Predictions of a model fitted to DFT for possibly hypothetical materials (not simulated directly):

* BiSbSe$_{2}$S (C2/m), selenium vacancy: ML-r2SCAN+rVV10 with HSE06 band edges (remark: further charges may be stable) (1-/0) thermodynamic transition level above the valence band edge 1.00 eV
* ordered Ga$_{0.75}$Al$_{0.25}$N (Pm), carbon on the nitrogen site: ML-hybrid DFT (HSE06) (remark: further charges may be stable) (1-/0) thermodynamic transition level above the valence band edge 1.00 eV
* CuGaTe2 (I-42d), Sn on Te's site: ML-hybrid DFT (HSE06) (remark: further charges may be stable) (1-/0) thermodynamic transition level above the valence band edge 0.43 eV
* SiAs2 (Pbam), O on As's site: ML-hybrid DFT (HSE06) (remark: further charges may be stable) (1-/0) thermodynamic transition level above the valence band edge 1.02 eV
* AuYSe$_{2}$ (P$\bar{4}$2$_{1}$m), calcium on the gold site: ML-hybrid DFT (HSE06) (remark: further charges may be stable) (1-/0) thermodynamic transition level above the valence band edge 1.43 eV
* ordered MgTe$_{0.75}$S$_{0.25}$ (Pmn2$_{1}$), vanadium on the magnesium site: ML-hybrid DFT (HSE06) (remark: further charges may be stable) (1-/0) thermodynamic transition level above the valence band edge 3.17 eV
* Sn$_{2}$SiSe$_{6}$ (C2/c), silicon-on-selenium antisite: ML-hybrid DFT (HSE06) (remark: further charges may be stable) (1-/0) thermodynamic transition level above the valence band edge 1.36 eV
* Mo$_{2}$HfO$_{8}$ (C2/c), vanadium on the hafnium site: ML-r2SCAN with HSE06 band edges (remark: further charges may be stable) (1-/0) thermodynamic transition level above the valence band edge 2.79 eV
* ZnS (P6$_{3}$mc), iron on the zinc site: ML-r2SCAN with HSE06 band edges (remark: further charges may be stable) (1-/0) thermodynamic transition level above the valence band edge 3.05 eV
* In$_{2}$Na$_{2}$Te$_{3}$O (C2), sodium vacancy: ML-r2SCAN+rVV10 with HSE06 band edges (remark: further charges may be stable) (1-/0) thermodynamic transition level above the valence band edge 0.31 eV
* Ag2SnTeS2 (Imm2), N on S's site: ML-DD-RSH-CAM (remark: further charges may be stable) (1-/0) thermodynamic transition level above the valence band edge 0.65 eV
* scheelite-type ZrGeO$_{4}$, chromium on the zirconium site: ML-r2SCAN with HSE06 band edges (remark: further charges may be stable) (1-/0) thermodynamic transition level above the valence band edge 2.18 eV
* ordered MgSn$_{0.5}$Ge$_{0.5}$As$_{2}$ (I$\bar{4}$), vanadium on the tin site: ML-hybrid DFT (HSE06) (remark: further charges may be stable) (1-/0) thermodynamic transition level above the valence band edge 0.42 eV
* HgNa$_{2}$S$_{2}$ (Pbca), rhodium on the sodium site: ML-r2SCAN+rVV10 with HSE06 band edges (remark: further charges may be stable) (1-/0) thermodynamic transition level above the valence band edge 2.46 eV
* orthorhombic Nb$_{2}$CuO$_{6}$, copper-on-niobium antisite: ML-r2SCAN with HSE06 band edges (remark: further charges may be stable) (1-/0) thermodynamic transition level above the valence band edge 1.23 eV
* In8CAs7S31F (P1), In vacancy: ML-DD-RSH-CAM (remark: further charges may be stable) (1-/0) thermodynamic transition level above the valence band edge 1.37 eV